Estimates, from a fitted model

For each compound: ML-estimated formation enthalpy [eV/atom]; ML-estimated Debye temperature [K]; ML-estimated volume per atom [Å³]
Eu5Si3 | -0.67 216 28.8
Ni0.84Ir0.0006Rh0.0594Os0.1 | 0.01 415 11.47
Tl3GeCl11 | -0.9 130 29.1
HgBr0.95F0.05 | -0.55 106 29.8
BaTl3 | -0.35 129 31.5
TiRh2Ga | -0.9 388 14.05
YbRh | -0.73 208 18.66
Pr3DyTaCo3O13 | -2.9 435 11.94
TeP | 0.02 195 26.3
TiCl5 | -1.6 157 29.3
RhMn2 | -0.27 384 13.82
VN3 | -0.13 506 10.68
CuHBrO | -0.78 236 14.45
BiS0.35Se0.65I | -0.38 130 31.3
SrMg(CO3)2 | -2.4 492 11.31
In1.8765Al0.2085S3 | -0.8 256 22.8